Estimates from a network trained on simulations (not calculations).

When Ga(010) on Bi2O3(−101) (bismite structure) is calculated with ML-r2SCAN+rVV10 with HSE06 band edges, the electron barrier is 1.32 eV.
We ran ML-r2SCAN+rVV10 on P6/mmm TaB2(0001) on Fd-3m LaRu2(100) (remark: this method failed a lab check) and found that its work of separation is 4.81 J/m².
We ran ML-r2SCAN+rVV10 on a learned potential's paths on Se vacancy migration in TiSe2 (titanium diselenide) in C2/m (path: the easiest) and found that its migration barrier is 1.10 eV.
When V2Ni3Si in P63/mmc is calculated with ML-r2SCAN, the formation energy is -0.43 eV per atom.
When 1L GeS/Pb(110) is calculated with ML-r2SCAN+rVV10, the unrelaxed work of separation is 0.48 J/m².
We ran ML-r2SCAN+rVV10 on KAg3TeSe in P1 (remark: without LO-TO splitting) and found that its highest zone-center phonon is 176 cm⁻¹.
When the PbSnO3/Pb0.5Sr0.5TiO3 interface, coherently strained to (001)-oriented KTaO3 is calculated with an ML model of a dielectric-dependent hybrid with spin–orbit coupling (remark: this method failed a lab check), the electron barrier from the first layer into the second is -0.10 eV.
When a Br-for-Se substitution in Tb2Se3 (terbium(III) selenide) in Pnma (growth conditions most conducive to defect formation) is calculated with ML-r2SCAN with HSE06 band edges (remark: further charges may be stable), the formation energy with Fermi level in mid gap is -0.82 eV.
When the ZnTe/In0.3125Al0.6875As0.75Sb0.25 interface, coherently strained to (001)-oriented GaSb is calculated with ML-HSE06 with spin–orbit coupling (remark: this method failed a lab check), the electron barrier from the first layer into the second is -0.63 eV.
We ran ML-r2SCAN on Er2Se2S in P-3m1 and found that its electronic permittivity is 6.46.
We ran an ML model of a learned potential on amorphous silicon tantalum aluminum oxynitride (Si$_{0.79}$Ta$_{0.14}$Al$_{0.07}$O$_{1.039}$N$_{0.664}$) and found that its density is 3.52 g/cm³.
When LaCo2Si3 in P-3m1 is calculated with ML-r2SCAN, the predicted band gap is 0.00 eV.
When CuTa2O6 (copper(II) tantalate) in C2/m is calculated with ML-r2SCAN, the shear modulus is 58 GPa.
We ran ML-r2SCAN on BaAl4O7 in C2/c and found that its mean lattice thermal conductivity with one isotope of each element at 300 K by the Boltzmann equation in r2SCAN is 7.2 W/(m K).
We ran ML-r2SCAN+rVV10 on KTlAl2TeSe3 in P4/mbm and found that its predicted band gap is 1.89 eV.
When Aem2 Ta3S2(010) on I41/a BaMoO4(001) is calculated with ML-r2SCAN+rVV10 with HSE06 band edges (remark: this method failed a lab check), the electron barrier is 2.02 eV.
We ran ML-r2SCAN on a-ZrO2 with a crystalline Ni3Ti overlayer (remark: a learned potential made the glass; this method failed a lab check) and found that its effective work function is 3.95 eV.
When Au2Pb on AlP(110) is calculated with ML-r2SCAN, the interface energy is 0.71 J/m².
When Mn3TeO8 in P1 is calculated with ML-r2SCAN+U, the predicted band gap is 0.72 eV.
When K4Zn7Sn6P10 (11-20) in R3m is calculated with ML-r2SCAN, the ionization energy is 3.84 eV.
When AlIBr in P1 is calculated with ML-r2SCAN+rVV10, the electron effective mass is 0.82 electron masses.
We ran ML-r2SCAN with HSE06 band edges on PtBi on GaAs(110) (remark: this method failed a lab check) and found that its electron barrier is 0.77 eV.
We ran ML-r2SCAN on Sr4RhNbO8 in Cmmm and found that its static dielectric constant is 20.0.
We ran ML-r2SCAN with HSE06 band edges on a film of K on AlGaN2(000-1) (remark: this method failed a lab check) and found that its electron barrier is 3.31 eV.
When Ru and Ge on each other's sites in ZrGe3Ru9Rh3 in Fm-3m (charge: 0) is calculated with ML-r2SCAN, the energy to exchange two nearby atoms is 0.56 eV.
We ran ML-r2SCAN+U on Ba5Y7Al16Cr2Si2O48 in P1 and found that its hole mass is 14.7 m_e.
We ran ML-r2SCAN on Zr23O4N28 in C2/m (temperature: 300 K) and found that its isotopically pure lattice thermal conductivity is 5.6 W/(m K).
We ran ML-PBEsol on RaZr12Mn2Fe10Pt in Immm and found that its shear modulus is 55 GPa.
We ran ML-r2SCAN, from the Fermi surface on Zn5Al7 in Pmm2 and found that its mean plasma frequency is 9.45 eV.
We ran ML-HSE06 on a N-for-O substitution in CaSiO3 (calcium metasilicate) in P21/c (remark: further charges may be stable) and found that its transition level above valence band (+1/0) is 1.28 eV.
When a-Al2O3 with a crystalline Hf3WC4 overlayer, with 7 interfacial O atoms per nm² is calculated with ML-r2SCAN (remark: a learned potential made the glass), the unrelaxed work of separation is 1.88 J/m².
When a neutral Bi monovacancy in Bi8Sb8O23 in P1 (Bi-rich chemical potentials) is calculated with ML-r2SCAN+rVV10, the formation energy is 0.91 eV.